ML-r2SCAN with hybrid band edges gives 4H-SiC with an a-Sr0.8B0.2O1.1 overlayer (remark: a learned potential made the glass; this method failed a lab check) a conduction-band edge of the insulator above that of the semiconductor of -0.34 eV.

ML-r2SCAN predicts that amorphous SiO2/HfO2 with an oxide layer of 75% Ca and 25% Dy (remark: a learned potential made the glass; this method failed a lab check; the HfO2 is largely crystalline) has a threshold voltage shift of -0.770 V.

ML-r2SCAN+rVV10 with HSE06 band edges predicts that the trigonal Pr2O3(01-11)/V2O5(001) heterointerface (remark: 4f levels left out) has a valence-band edge of the film above that of the substrate of 1.93 eV.

ML-HSE06 gives amorphous GaSbS (atomic ratio Ga:Sb:S = 16:25:59) (remark: a learned potential made the glass) a predicted band gap (tail states excluded) of 2.25 eV.

ML-r2SCAN+rVV10 with HSE06 band edges predicts that ML PtS2 in contact with Co(10-10) (remark: this method failed a lab check) has an n-type SBH of 1.31 eV.

ML-r2SCAN gives tetragonal CaAu2Zn2 [I4/mmm, no. 139] a compression modulus of 81 GPa.

ML-r2SCAN+rVV10 with HSE06 band edges predicts that the PbSb2O6(11-20)/Bi2O2Se(101) heterointerface has a valence-band edge of the film above that of the substrate of -1.20 eV.

ML-r2SCAN+U predicts that trigonal Mn3Ga3TePO14 [P3m1, no. 156] has a CBM effective mass of 0.46 m_0.